ML-r2SCAN+rVV10 predicts that a neutral Ge vacancy in MgGe2Se2 (P-3m1, #164) (Ge-rich) has a formation energy of 1.47 eV.
ML-DFT (r2SCAN) gives RaSr2Nb4O8Te (P-31m, #162) (temperature: 300) a mean lattice thermal conductivity with one isotope of each element at 300 K by the Boltzmann equation in r2SCAN of 8.3 W/(m K).
ML-hybrid DFT (HSE06) predicts that Y4Sc4GaAl7O24 (P-1, #2) has a static dielectric constant of 18.3.
ML-r2SCAN+rVV10 gives the Al3Sc(111)/SnO2(110) (rutile type) interface (remark: this method failed a lab check) a work of separation of 2.08 J/m².
ML-r2SCAN on a learned potential's paths gives P hopping between interstitial positions in LaGd2P3S12 (P2_1, #4) (ion charge: 2, path: the easiest) a migration barrier of 0.75 eV.
ML-DD-RSH-CAM predicts that a S vacancy in CaY2S4 (Pnma, #62) (remark: further charges may be stable) has a transition level above valence band (0/-1) of 3.28 eV.
ML-DFT (r2SCAN) predicts that Li8O(O2)3 (221) (Cmme, #67) has a surface energy of 0.69 J/m2.
ML-DFT (r2SCAN) predicts that a BiNi/amorphous HfO2 gate stack (remark: a learned potential made the glass) has a unrelaxed work of separation of 0.11 J/m².